According to ML-HSE06, orthorhombic Sc4GeSe3 (#65) has a predicted energy gap of 0.0 eV.
According to ML-r2SCAN+rVV10 with HSE06 band edges, TeO3 (001) (P4/nmm) on BaSnO3 (100) (Pm-3m) has a hole barrier from TeO3 into BaSnO3 of -1.6 eV.
According to ML-r2SCAN+rVV10 with HSE06 band edges, a film of RuAl (110) on bixbyite-type In2O3 (110) has an n-type SBH of -0.4 eV.
At the ML-HSE06 level, rhombohedral CuNi2IrO6 (#146) shows a predicted energy gap of 0.5 eV.
According to ML-r2SCAN, quasi-harmonic to first order, orthorhombic Sc3Hf2Sn3 (#62) has a direction-averaged linear expansion coefficient αL(300 K) computed with the r2SCAN functional of 10 10⁻⁶/K.
At the ML model of a dielectric-dependent hybrid + SOC level, β-ScGaO3/β-Al1.5Ga0.5O3 on β-Al1.5Ga0.5O3(010) (remark: this method failed a lab check) shows an electron barrier from β-ScGaO3 into β-Al1.5Ga0.5O3 of 0.4 eV.
At the ML-DD-RSH-CAM with spin-orbit coupling level, tetragonal Na5AgP2 (#117) shows a predicted energy gap of 1.6 eV.
At the ML-r2SCAN with HSE06 band edges level, a film of Ni4B3 on InP (110) (remark: this method failed a lab check) shows an n-type SBH of 0.2 eV.
At the ML-r2SCAN with HSE06 band edges level, Mn_{Sc} in orthorhombic perovskite YScO3 (remark: further charges may be stable) shows an ε(-/0) − Ev of 3.4 eV.
According to ML-r2SCAN, V_{N}[0] in trigonal Li13ZnLaZr6N14 (#143) (N-rich conditions) has an E_form of 4.0 eV.
At the ML-HSE06 level, Se0.57As0.38Ge0.05 glass (remark: a learned potential made the glass) shows a predicted bandgap without tail states of 2.2 eV.
According to ML-r2SCAN+U, a neutral Ba vacancy in Ba3CoSnO6 (C2/c) (Ba-rich) has an E_form of 7.1 eV.